# Approximate values from a learned model for possibly hypothetical materials (not simulated directly)

crystal & space group & case & method & defect formation energy [eV] \\
\hline
Ni3Pd & Pm-3m, no. 221 & neutral vacant palladium site (Va_Pd), Pd-rich conditions & ML-r2SCAN & 1.7 \\
CaLi4Mo3O12 & P2/c, no. 13 & neutral vacant lithium site (Va_Li), Li-rich conditions & ML-r2SCAN & 5.6 \\
La2O6Rh & C2/c, no. 15 & neutral vacant lanthanum site (Va_La), La-rich conditions & ML-r2SCAN & 11.7 \\
FeLa3Sn & Pm-3m, no. 221 & neutral vacant tin site (Va_Sn), Sn-rich conditions & ML-r2SCAN & 3.2 \\